Output of a DFT surrogate for real and hypothetical materials (not simulated directly):

Calculations on the Zn3P2(001)/K2Se3(010) heterojunction with ML-r²SCAN+rVV10 with HSE06 band edges yield a valence offset (film less substrate) of 1.21 eV.